# Predictions of a model fitted to DFT for known or invented materials

Calculations on orthorhombic LaZn2 [Imma, No. 74] with ML-r2SCAN yield a 44 component of the elastic stiffness tensor in Voigt notation of 21.6 GPa.